Surrogate-model predictions

## A-La2O3, Cu at an interstitial site adjacent to La-site Hf (Cu_i–Hf_La)
ML-estimated HSE results
complex binding energy for Fermi level at the conduction band minimum (positive means attraction): 0.56 eV

## cubic diamond (C), Cu at an interstitial site adjacent to Co at an interstitial site (Cu_i–Co_i)
ML-predicted HSE results
complex binding energy for Co_i⁰ + Cu_i⁰ ⇌ (Co_i-Cu_i)⁰ (positive means attraction): 2.22 eV

## alpha-Al2O3, vanadium at an interstitial site adjacent to Al-site Mg
surrogate HSE results
complex binding energy for Mg_Al¹⁻ + vanadium_i³⁺ ⇌ (Mg_Al-vanadium_i)²⁺ (positive means attraction): 1.68 eV

## monoclinic ZrO2, Zr-site Si adjacent to Zr-site Li (Si_Zr–Li_Zr)
ML-predicted HSE results
complex binding energy for Li_Zr¹⁺ + Si_Zr⁰ ⇌ (Li_Zr-Si_Zr)¹⁺ (positive means attraction): 1.17 eV

## bixbyite In2O3 (Ia-3), Y on In's site next to Zn on In's site
surrogate HSE results
complex binding energy for Y_In⁰ + Zn_In¹⁺ ⇌ (Y_In-Zn_In)¹⁺ (positive means attraction): 0.15 eV

## tetragonal rutile SnO2, Sn-site Mo adjacent to Sn-site In (Mo_Sn–In_Sn)
ML-HSE results
complex binding energy for In_Sn¹⁻ + Mo_Sn¹⁺ ⇌ (In_Sn-Mo_Sn)⁰ (positive means attraction): 0.63 eV

## AlN, N vacancy adjacent to the N vacancy (V_N–V_N)
estimated HSE results
complex binding energy for V_N¹⁺ + V_N²⁺ ⇌ (V_N-V_N)³⁺ (positive means attraction): -0.72 eV

## m-HfO2, Hf-site Lu adjacent to O-site Br (Lu_Hf–Br_O)
ML-estimated HSE results
complex binding energy for Br_O³⁺ + Lu_Hf¹⁺ ⇌ (Br_O-Lu_Hf)⁴⁺ (positive means attraction): 0.78 eV

## BN (F-43m), Be on B's site next to Na on B's site
surrogate HSE results
complex binding energy for Be_B¹⁻ + Na_B²⁻ ⇌ (Be_B-Na_B)³⁻ (positive means attraction): -1.72 eV

## GaAs, As-on-Ga antisite defect adjacent to Ga-site Al (As_Ga–Al_Ga)
ML-predicted HSE results
complex binding energy for Fermi level at the conduction band minimum (positive means attraction): 0.08 eV

## 4H-SiC (P6_3mc, hexagonal), F at an interstitial site adjacent to C-site Ga (F_i–Ga_C)
ML-HSE results
complex binding energy for Ga_C⁰ + F_i¹⁺ ⇌ (Ga_C-F_i)¹⁺ (positive means attraction): 1.45 eV

## 2H-MoS2 (P6_3/mmc, hexagonal), S-site Cl adjacent to Mo-site Al (Cl_S–Al_Mo)
surrogate HSE results
complex binding energy for Al_Mo²⁻ + Cl_S⁰ ⇌ (Al_Mo-Cl_S)²⁻ (positive means attraction): 1.6 eV

## zinc-blende ZnS, Li at an interstitial site adjacent to Zn-site In (Li_i–In_Zn)
estimated HSE results
complex binding energy for In_Zn¹⁺ + Li_i¹⁺ ⇌ (In_Zn-Li_i)²⁺ (positive means attraction): -0.37 eV

## beta-Ga2O3 (C2/m, monoclinic), Ga-site Zn adjacent to Ga-site Mo (Zn_Ga–Mo_Ga)
surrogate HSE results
complex binding energy for neutral defects (positive means attraction): 2.68 eV

## ZnTe, Te-site P adjacent to Zn-site Fe (P_Te–Fe_Zn)
ML-predicted HSE results
complex binding energy for Fe_Zn¹⁺ + P_Te¹⁻ ⇌ (Fe_Zn-P_Te)⁰ (positive means attraction): 0.54 eV

## β-Si3N4, Mn at an interstitial site adjacent to Si-site Hf (Mn_i–Hf_Si)
surrogate HSE results
complex binding energy for Hf_Si²⁻ + Mn_i¹⁻ ⇌ (Hf_Si-Mn_i)³⁻ (positive means attraction): 0.31 eV